Estimated by a model fitted to DFT

| compound | method | work of separation (WoS) [J/m2] |
|---|---|---|
| RuSi (100) [P213]/PtO2 (100) [Pnnm] | ML-r2SCAN+rVV10 | 3.2 |
| Ta (110) [Im-3m]/Ti4O5 (100) [I4/m] | ML-r2SCAN+rVV10 | 3.2 |